Machine-learning estimates for real and hypothetical materials

ML-RPBE run on MoReOsC(11-20) surface (space group P3m1, No. 156) finished: adsorption energy of O by RPBE = -1.1 eV
an ML model of the study of adsorption in HSE06+D4 (starting from r²SCAN's structures) run on Ti4Mn3Co (space group P4/mmm), (101) surface finished: adsorption energy of H by HSE06+D4 = -1.1 eV